Predictions of a model fitted to DFT for real and hypothetical materials (not first-principles results)

When SrMoSe4 (I41/a) is calculated with ML-r²SCANh, the static dielectric constant κ is 13.
We ran ML-HSEsol on AlCdSbSe (R3m, No. 160) and found that its static dielectric constant κ is 10.
When α-UNa₂O₄ is calculated with ML-r2SCAN meta-GGA, the static dielectric constant κ is 11.
When LuCaGaO4 (P2/m) is calculated with ML-r²SCANh, the static dielectric constant κ is 12.
When Mn₂As₃O₈ (C2/m, No. 12) is calculated with ML-r²SCAN+U and HSE06, the static dielectric constant κ is 12.
We ran ML-r2SCAN meta-GGA on CsTaP₂O₈ (C2/m, No. 12) and found that its static dielectric constant κ is 9.
We ran ML-r²SCAN+U and HSE06 on Sn₃MnCs₂O₈ (R3m, No. 160) and found that its static dielectric constant κ is 10.
We ran ML-HSEsol on Ga₂SiTe₃As (P321, No. 150) and found that its static dielectric constant κ is 11.
We ran ML-r²SCAN and r²SCAN+rVV10 on ordered Ba₀.₇₅Ca₀.₂₅As₂ (Cc, No. 9) and found that its static dielectric constant κ is 17.
We ran ML-r²SCAN and r²SCAN+rVV10 on AgInSnSe4 (I-4) and found that its static dielectric constant κ is 11.
When NbAlMg₂Ge₂O₁₀ (P1̄, No. 2) is calculated with ML-PBE0, the static dielectric constant κ is 17.
When Zn3Te2Se (Cc) is calculated with ML-r²SCAN and r²SCAN+rVV10, the static dielectric constant κ is 10.